Estimates, from a fitted model

# ML-estimated thermal conductivity [W/(m K)]; ML-estimated compression modulus [GPa]; ML-estimated rigidity modulus [GPa]; ML-estimated Debye temperature [K]; ML-estimated volume per atom V₀ [Å³]
LaPSe₂O = 1.67 45 20.7 220 23.1
Zr1.12Ir0.98Sb0.828As0.072 = 6.7 160 72 290 20.1
TaZnAgS4 = 1.01 61 24.2 230 20.7
Co₂CuSe₀.₂₂S₃.₇₈ = 5.1 120 43.4 360 15.25
AgCrTe2 = 0.64 46 18.1 140 25.0
GaCoO₃ = 9.2 220 101 570 9.30
Sm₆Ga₂Cu₂As₂₁Cl₁₁ = 1.09 52 23.8 250 23.8
Cu3NbS3.83Se0.17 = 3.56 44 25.5 290 20.4